Approximate values: calculated results with some random noise added.

In the case of the B–Sn complex (BGa–SnGa) in gallium(III) arsenide, the pair binding energy for (B_Ga-Sn_Ga)⁺¹ formed from B_Ga⁰ + Sn_Ga⁺¹ (isolated defects minus complex) from approximate HSE06 hybrid DFT is about 0.06 eV.
Density functional theory with approximate HSE06 hybrid DFT puts the transition level ε(+1/0) measured from the VBM for the Ca–Y complex (CaAl–YAl) in aluminium nitride at 0.79 eV.
In this work, the E_m (3D, upper bound) for migration of the Mn interstitial in lanthanum(III) oxide (P3̄m1, #164, hexagonal, triply positive, unpaired electrons: 4) (remark: The lowest form's or the saddle's largest moves, in the smaller cell and then in HSE06, add up to over 0.8 Å, so HSE06's value is less sure) at the approximate r2SCAN meta-GGA level is about 2.02 eV.
[approximate r2SCAN meta-GGA] The E_m (3D, upper bound) for migration of the Co interstitial in hafnium dioxide (Pca2₁, #29, polar orthorhombic, net charge 0, unpaired electrons: 1) is about 3.3 eV.
For a system consisting of Be on In's site next to a vacancy of In in zinc-blende InP (F-43m) (remark: Be_In–v_In(0) can rearrange into a lower defect; the host may rearrange around Be_In–v_In(0); Be_In–v_In can rearrange into a lower defect; v_In(0) can rearrange into a lower defect; the host may rearrange around v_In(0); v_In can rearrange into a lower defect), the approximate HSE06 hybrid DFT pair binding energy for neutral defects (isolated defects minus complex) is 2.20 eV.
The hole barrier height for a TiS₂ contact to 1L-HfS₂ (remark: this method failed a lab check: a barrier's change between two contacts, against spectra), according to approximate r2SCAN+rVV10 with HSE06 band edges, is 1.38 eV.
Evaluating the metastable transition level ε(+1/0) measured from the VBM for the C–C complex (CAl–CAl) in α-aluminium oxide (remark: the host may rearrange around C_Al–C_Al(0); C_Al–C_Al(0) may not be converged) with approximate HSE06 hybrid DFT gives about 0.6 eV.
At the approximate r2SCAN meta-GGA level, the energy of segregation to the interface from within GaN for the Ge-on-Al or Ge-on-Ga substitutional defect at the interface of Al₀.₂₅Ga₀.₇₅N on (0001) GaN (impurity sheet density 0.95×10¹⁴ cm⁻²) is 0.01 eV.
System: the heterojunction formed by Si₀.₇₅Ge₀.₂₅ on (110)-oriented Si (remark: the alloy is an ordered stand-in); functional: approximate r2SCAN meta-GGA; conduction band discontinuity ΔE_c (positive if higher in Si₀.₇₅Ge₀.₂₅): -0.07 eV.
Method: approximate HSE06+SOC; property: energy of segregation from the bulk; structure: the In-doped a-Ti₀.₅₀Si₀.₅₀/Si contact (sample 3, dopant on Si site 2 in plane 4, with 4 Si neighbors); value: about -0.9 eV.
The approximate r2SCAN meta-GGA number for the work of separation W_sep without relaxation of crystalline Mo3Tl on amorphous ZrO2 with 2 O/nm² between them (remark: a learned potential made the glass) is 2.7 J/m^2.
When the AlP₀.₈₁₂₅Sb₀.₁₈₇₅/AlAs₀.₃₇₅P₀.₅₆₂₅Sb₀.₀₆₂₅ interface grown on GaAs(110) is treated with approximate HSE06+SOC, the valence band discontinuity ΔE_v (positive if higher in AlP₀.₈₁₂₅Sb₀.₁₈₇₅) is 0.2 eV.
The table lists the approximate r2SCAN+rVV10 with HSE06 band edges electron barrier height for B2 ErMg(100) deposited on trigonal HfS₂(0001) (remark: this method failed a lab check: a barrier's change between two metals on one substrate; 4f levels left out) as 0.20 eV.
Note that the approximate HSE06 hybrid DFT energy of segregation to the interface from within GaN for the Ge-on-Al or Ge-on-Ga substitutional defect at the interface of Al₀.₂₅Ga₀.₇₅N on (0001) GaN (impurity sheet density 2.85×10¹⁴ cm⁻²) is 0.0 eV.
Estimated n-SBH change for As for Ge in the film (site 5, with 5 Ti, 1 Ge and 1 Si as neighbours) at a contact of amorphous Ti0.33(Si,Ge)0.67 on Si0.5Ge0.5, sample 2 (approximate r2SCAN (VASP, relaxed)): about 0.0 eV.
Property: segregation energy relative to bulk silicon; system: an interfacial Sn_Ge or Sn_Si defect in the Ge/Si(110) heterostructure (impurity sheet density 0.8×10¹⁴ cm⁻²); approximate r2SCAN meta-GGA value: about 0.0 eV.
Method: approximate r2SCAN+rVV10; property: ideal work of separation (W_sep); structure: orthorhombic Ge₂ON₂(110) deposited on sulvanite-type Cu₃VSe₄(110); value: 1.18 J/m^2.
